# Output of a DFT surrogate

Formula & Method & Segregation free energy at grain boundaries (ΔF$_{seg}$) [eV] \\
\hline
Zn dissolved in Ag at 800 K & ML-r2SCAN & -0.1 \\
K in Ni at 400 K & ML-r2SCAN & -2.0 \\
Cr dissolved in Cu at 850 K & ML-r2SCAN & -0.3 \\
In dissolved in Rh at 450 K & ML-r2SCAN & -0.5 \\